{"formula": "Y3Ge5 (010)/LiF (100) contact", "xc": "ML-r2SCAN+rVV10 with HSE06 band edges", "remark": "this method failed a lab check", "n-type Schottky barrier [eV]": 4.63}
{"formula": "Mo5Si3 (100)/RuTe2 (100) contact", "xc": "ML-r2SCAN+rVV10 with HSE06 band edges", "remark": "this method failed a lab check", "n-type Schottky barrier [eV]": -0.38}
{"formula": "Ti2GaN (10-10)/CaF2 (111) contact", "xc": "ML-r2SCAN+rVV10 with HSE06 band edges", "remark": "this method failed a lab check", "n-type Schottky barrier [eV]": 2.43}
{"formula": "Fm-3m Pt(111) on Fddd Sc2Te3(001)", "xc": "ML-r2SCAN+rVV10 with HSE06 band edges", "remark": "this method failed a lab check", "n-type Schottky barrier [eV]": 0.25}
{"formula": "MoP (0001)/CuAlSe2 (110) contact", "xc": "ML-r2SCAN+rVV10 with HSE06 band edges", "remark": "this method failed a lab check", "n-type Schottky barrier [eV]": 0.96}
{"formula": "I4/mcm Ni2B(110) on F-43m GaN(110)", "xc": "ML-r2SCAN+rVV10 with HSE06 band edges", "remark": "this method failed a lab check", "n-type Schottky barrier [eV]": 1.04}
{"formula": "Fm-3m YP(100) on P-43m Cu3NbS4(110)", "xc": "ML-r2SCAN+rVV10 with HSE06 band edges", "remark": "this method failed a lab check", "n-type Schottky barrier [eV]": 1.12}
{"formula": "Sm (0001)/NaBiO3 (0001) contact", "xc": "ML-r2SCAN+rVV10 with HSE06 band edges", "remark": "this method failed a lab check; 4f levels left out", "n-type Schottky barrier [eV]": -0.60}
{"formula": "I4/mcm TiSb2(110) on Fm-3m LiCl(100), fit 2", "xc": "ML-r2SCAN+rVV10 with HSE06 band edges", "remark": "this method failed a lab check", "n-type Schottky barrier [eV]": 4.12}
{"formula": "I4/mcm V5Si3(110) on P-3m1 Mg3Sb2(10-11)", "xc": "ML-r2SCAN+rVV10 with HSE06 band edges", "remark": "this method failed a lab check", "n-type Schottky barrier [eV]": -0.03}
{"formula": "Ag (100)/KPrTe2 (10-14) contact", "xc": "ML-r2SCAN+rVV10 with HSE06 band edges", "remark": "this method failed a lab check; 4f levels left out", "n-type Schottky barrier [eV]": 0.40}
{"formula": "Ni3Sn4 (001)/cubic CdSe (100) contact", "xc": "ML-r2SCAN+rVV10 with HSE06 band edges", "remark": "this method failed a lab check", "n-type Schottky barrier [eV]": 0.18}
{"formula": "Fd-3m Bi2Ir2O7(100) on Fm-3m CaS(100)", "xc": "ML-r2SCAN+rVV10 with HSE06 band edges", "remark": "this method failed a lab check", "n-type Schottky barrier [eV]": 1.87}
{"formula": "YPt2 (111)/Al4CO4 (010) contact", "xc": "ML-r2SCAN+rVV10 with HSE06 band edges", "remark": "this method failed a lab check", "n-type Schottky barrier [eV]": 1.74}
{"formula": "LaMg2 (110)/CdF2 (110) contact", "xc": "ML-r2SCAN+rVV10 with HSE06 band edges", "remark": "this method failed a lab check", "n-type Schottky barrier [eV]": -0.07}
{"formula": "LaZn5 (10-10)/triclinic HfZrO4 (001) [baddeleyite (001)] contact", "xc": "ML-r2SCAN+rVV10 with HSE06 band edges", "remark": "this method failed a lab check", "n-type Schottky barrier [eV]": 0.85}
{"formula": "Cr (100)/LaCuO2 (01-12) contact", "xc": "ML-r2SCAN+rVV10 with HSE06 band edges", "remark": "this method failed a lab check", "n-type Schottky barrier [eV]": 1.13}
{"formula": "Sb2Te (0001)/RbAu (110) contact", "xc": "ML-r2SCAN+rVV10 with HSE06 band edges", "remark": "this method failed a lab check", "n-type Schottky barrier [eV]": 0.21}
{"formula": "TaN (10-11) [P-6m2]/orthorhombic CaSnO3 (001) contact", "xc": "ML-r2SCAN+rVV10 with HSE06 band edges", "remark": "this method failed a lab check", "n-type Schottky barrier [eV]": 0.13}
{"formula": "Cu (100)/InGaP2 (100) [zincblende (110)] contact", "xc": "ML-r2SCAN+rVV10 with HSE06 band edges", "remark": "this method failed a lab check", "n-type Schottky barrier [eV]": 0.86}
{"formula": "Pt (110)/Sb2TeSe2 (0001) contact", "xc": "ML-r2SCAN+rVV10 with HSE06 band edges", "remark": "this method failed a lab check", "n-type Schottky barrier [eV]": 0.04}
{"formula": "Co2Si (100)/La4Ti3O12 (0001) contact", "xc": "ML-r2SCAN+rVV10 with HSE06 band edges", "remark": "this method failed a lab check", "n-type Schottky barrier [eV]": 0.75}
{"formula": "Ta (110)/NaYS2 (0001) contact", "xc": "ML-r2SCAN+rVV10 with HSE06 band edges", "remark": "this method failed a lab check", "n-type Schottky barrier [eV]": 1.75}
{"formula": "V (110)/La2SiO5 (100) contact", "xc": "ML-r2SCAN+rVV10 with HSE06 band edges", "remark": "this method failed a lab check", "n-type Schottky barrier [eV]": 1.52}